Surrogate-model predictions

ML-predicted r2SCAN+rVV10 run on copper gallium sulfide (110) (I-42d) with a SrCuAs(0001) (P63/mmc) overlayer finished: separation work = 0.77 J m⁻²
ML-predicted r2SCAN+rVV10 run on cobalt distannide (110) (I4/mcm) with a Hf2Ge(112) (I4/mcm) overlayer finished: separation work = 3 J m⁻²
ML-predicted r2SCAN+rVV10 run on BaMg2As2(10-11) (P-3m1) with a niobium nitride (100) (Fm-3m) overlayer (remark: this method failed a lab check: work of separation) finished: separation work = 0.9 J m⁻²
ML-predicted r2SCAN+rVV10 run on hafnium oxide (101) (P42/nmc) with a calcium stannate (01-12) (R-3) overlayer finished: separation work = 1.69 J m⁻²
ML-predicted r2SCAN+rVV10 run on LaAsTe(001) (Pnma) with a SrAgP(0001) (P63/mmc) overlayer finished: separation work = 1.74 J m⁻²
ML-predicted r2SCAN+rVV10 run on CaIn2P2(0001) (P63/mmc) with a tin(110) (I41/amd) overlayer (remark: this method failed a lab check: work of separation) finished: separation work = 1.53 J m⁻²
ML-predicted r2SCAN+rVV10 run on FeAl6(111) (Cmcm) with a lanthanum tristannide (110) (Pm-3m) overlayer finished: separation work = 1.57 J m⁻²
ML-predicted r2SCAN+rVV10 run on Pt2Si3(0001) (P63/mmc) with an aluminum(110) (Fm-3m) overlayer finished: separation work = 2.64 J m⁻²
ML-predicted r2SCAN+rVV10 run on palladium monosilicide (111) (Pnma) with a HfRu(110) (Pm-3m) overlayer finished: separation work = 3.91 J m⁻²
ML-predicted r2SCAN+rVV10 run on Al(001) on N-ended Ta2N(−12−11) (ε-Fe2N structure) (remark: this method has passed no lab check, and failed one on pairs that react) finished: ideal work of separation (W_sep) = 2.75 J m⁻²
ML-predicted r2SCAN+rVV10 run on Immm Ti3B4(001) on Pnnm RuSb2(110) (remark: this method failed a lab check: work of separation) finished: separation work = 2.51 J m⁻²
ML-predicted r2SCAN+rVV10 run on copper(100) (Fm-3m) with a PtSb(10-10) (P63/mmc) overlayer finished: separation work = 1.97 J m⁻²
ML-predicted r2SCAN+rVV10 run on magnesium germanium nitride (010) (Pna21) with an YMg(110) (Pm-3m) overlayer (remark: this method failed a lab check: work of separation) finished: separation work = 2.41 J m⁻²
ML-predicted r2SCAN+rVV10 run on Cmcm InPO4(011) on Cm ScAl3N4(010) [wurtzite (11-20)] finished: separation work = 1.69 J m⁻²
ML-predicted r2SCAN+rVV10 run on Nb5Se4(110) (I4/m) with a gold(110) (Fm-3m) overlayer finished: separation work = 1.41 J m⁻²
ML-predicted r2SCAN+rVV10 run on PaIr3(100) (Pm-3m) with a rhodium(111) (Fm-3m) overlayer finished: separation work = 4.89 J m⁻²
ML-predicted r2SCAN+rVV10 run on Fm-3m Rh(110) on Fd-3m Bi2Sn2O7(110) (remark: this method failed a lab check: work of separation) finished: separation work = 1.58 J m⁻²
ML-predicted r2SCAN+rVV10 run on TmTl(100) (Pm-3m) with a niobium digermanide (10-10) (P6222) overlayer finished: separation work = 3.1 J m⁻²
ML-predicted r2SCAN+rVV10 run on strontium oxide (100) (Fm-3m) with a Ta6S(10-1) (C2/c) overlayer (remark: this method failed a lab check: work of separation) finished: separation work = 1.71 J m⁻²
ML-predicted r2SCAN+rVV10 run on copper(110) (Fm-3m) with a calcium(111) (Fm-3m) overlayer finished: separation work = 2.49 J m⁻²
ML-predicted r2SCAN+rVV10 run on thallium tetrafluoroaluminate (001) (P4/mmm) with a dinickel silicide (001) (Pnma) overlayer (remark: this method failed a lab check: work of separation) finished: separation work = 0.6 J m⁻²
ML-predicted r2SCAN+rVV10 run on P63/mmc LiNbO2(0001) on Pnma LaYO3(110) finished: separation work = 1.36 J m⁻²
ML-predicted r2SCAN+rVV10 run on rhenium(10-10) (P63/mmc) with a Mo3Ga(110) (Pm-3n) overlayer finished: separation work = 5.19 J m⁻²
ML-predicted r2SCAN+rVV10 run on aluminum(110) (Fm-3m) with a nickel arsenide (10-10) (P63/mmc) overlayer finished: separation work = 1.65 J m⁻²